compound, symmetry, system, method, result
Ca3Mg2Pd5F30, R-3, -, ML-r2SCAN+rVV10, electron effective mass m* 11.2 m_0
OsI6S2, P21/c, -, ML-r2SCAN+rVV10, effective hole mass 1.84 m_0
zinc silicon diarsenide (ZnSiAs2), I-42d, (110) face, ML-DFT (r2SCAN), DFT-r2SCAN adsorption energy of atomic fluorine -0.80 eV
cupric dichromate (CuCr2O7), C2/c, "(001) face, from the bulk band edges", ML-hybrid DFT (HSE06), ionization potential (IP) 9.45 eV